Surrogate-model predictions

| Compound | Theory | Remark | Work of separation [J/m²] |
|---|---|---|---|
| I-42d CuInTe2(001) grown on F-43m AlP(100) | ML-r2SCAN+rVV10 | - | 1.72 |
| P4_2/nmc HfO2(001) grown on F-43m InP(110) | ML-r2SCAN+rVV10 | - | 0.7 |
| P63/mmc Zr(10-10) on I41md NbAs(001) | ML-r2SCAN+rVV10 | - | 4.32 |
| P42/mnm TaO2(100) on Pm-3n Nb3Ge(111) | ML-r2SCAN+rVV10 | - | 2.12 |
| Im-3m K(110) on P63/mcm Ti5Si3(0001) | ML-r2SCAN+rVV10 | - | 0.95 |
| R-3m RbDyO2(0001) grown on R3m CsGeI3(11-20) | ML-r2SCAN+rVV10 | - | 0.26 |
| P-3m1 Ni2In3(10-10) grown on P6/mmm YSi2(11-20) | ML-r2SCAN+rVV10 | - | 2.06 |
| P4/mbm Mo3B2(100) grown on P6/mmm AlB2(10-12) | ML-r2SCAN+rVV10 | - | 4.73 |
| Pm-3m RuAl(100) grown on Pnma ThSe2(101) | ML-r2SCAN+rVV10 | this method failed a lab check: work of separation | 2.85 |
| F-43m AlAs(110) on I-42d MgGeAs2(110) | ML-r2SCAN+rVV10 | - | 1.68 |
| Pm-3m TiRu(110) grown on Im-3m Mo(100) | ML-r2SCAN+rVV10 | - | 4.87 |
| I-4 Zr3Te(100) grown on Pm-3m Ti3AlN(100) | ML-r2SCAN+rVV10 | - | 2.86 |
| P6/mmm YGa2(11-20) on P-62m CaAgAs(10-10) | ML-r2SCAN+rVV10 | this method failed a lab check: work of separation | 2.31 |
| Pm-3m VTc(100) grown on Pm-3m TbMg(100) | ML-r2SCAN+rVV10 | - | 3.48 |
| Fm-3m Rb2TeCl6(100) on P63mc GaN(10-10) | ML-r2SCAN+rVV10 | - | 0.45 |
| Cc BiScO3(010) grown on Pnma NdScO3(001) | ML-r2SCAN+rVV10 | - | 2.67 |
| I-42d MgSiAs2(100) on F-43m InP(110) | ML-r2SCAN+rVV10 | - | 1.02 |
| Pm-3m ZrIr3(111) grown on P2_1/c MoO2(010) | ML-r2SCAN+rVV10 | - | 2.86 |
| Fd-3m NdPt2(110) grown on Pm-3m FeCo(110) | ML-r2SCAN+rVV10 | - | 3.34 |
| Ti(0001)–TiAl-terminated antiperovskite-structured Ti3AlN(001) interface | ML-r2SCAN+rVV10 | this method has passed no lab check, and failed one on pairs that react | 3.59 |
| Fm-3m NaBr(100) on P4/nmm SnO(001) | ML-r2SCAN+rVV10 | - | 0.2 |
| I4/mmm TiH2(112) on Fm-3m BaSe(100) | ML-r2SCAN+rVV10 | this method failed a lab check: work of separation | 1.05 |
| I4/m Nb5Te4(100) grown on Fm-3m Pt(111) | ML-r2SCAN+rVV10 | - | 2.2 |
| P4/mmm CuAu(110) on Pnma FeB(001) | ML-r2SCAN+rVV10 | - | 2.89 |